Estimates for ideal, clean interfaces

Crystal & Theory & Remark & Work of separation [J/m²] \\
\hline
Pm-3m TiRu(111) on Fd-3m LuRh2(111) & ML-estimated r2SCAN+rVV10 & - & 4.3 \\
Im-3m V(100) on Ibam SiSe2(010) & ML-estimated r2SCAN+rVV10 & this method failed a lab check: work of separation & 2.7 \\
film of Ag$_2$O (100) [Pn$\bar{3}$m] on Li$_3$Sb (100) [Fm$\bar{3}$m] & ML-estimated r2SCAN+rVV10 & - & 2.8 \\
Pm-3m TbMg(111) on P-31c Ti6O(0001) & ML-estimated r2SCAN+rVV10 & - & 2.9 \\
film of Si (100) [Fd$\bar{3}$m] on Ga$_2$O$_3$ (01$\bar{1}$2) [R$\bar{3}$c] & ML-estimated r2SCAN+rVV10 & - & 2.1 \\
film of FeSi (110) [P2$_1$3] on PbS (100) [Fm$\bar{3}$m] & ML-estimated r2SCAN+rVV10 & - & 1.2 \\
P213 CoSi(110) on I-42d AgAlSe2(101) & ML-estimated r2SCAN+rVV10 & this method failed a lab check: work of separation & 1.2 \\
I41/amd Mg2NF(001) on Pm-3m BaZrO3(100) & ML-estimated r2SCAN+rVV10 & - & 2.7 \\
film of MoTe$_2$ (001) [P2$_1$/m] on V$_3$S (110) [I$\bar{4}$2m] & ML-estimated r2SCAN+rVV10 & - & 1.4 \\
Fm-3m Th(111) on P-3m1 ThCu2P2(0001) & ML-estimated r2SCAN+rVV10 & this method failed a lab check: work of separation & 2.4 \\
Fm-3m Ag(111) on R-3 ScCl3(0001) & ML-estimated r2SCAN+rVV10 & this method failed a lab check: work of separation & 0.3 \\
film of Sr$_3$SiO (100) [Pnma] on Pb$_3$O$_4$ (100) [Pbam] & ML-estimated r2SCAN+rVV10 & - & 1.6 \\
film of ZrRu (110) [Pm$\bar{3}$m] on Hf$_2$S (0001) [P6$_3$/mmc] & ML-estimated r2SCAN+rVV10 & - & 4 \\
P63/mmc Ti(10-10) on P-3m1 TiS2(0001) & ML-estimated r2SCAN+rVV10 & this method failed a lab check: work of separation & 3.3 \\
film of Cu$_{15}$Si$_4$ (110) [I$\bar{4}$3d] on Rh (100) [Fm$\bar{3}$m] & ML-estimated r2SCAN+rVV10 & - & 4.3 \\
film of Ac (111) [Fm$\bar{3}$m] on Sr$_3$SnO (110) [Pm$\bar{3}$m] & ML-estimated r2SCAN+rVV10 & - & 0.8 \\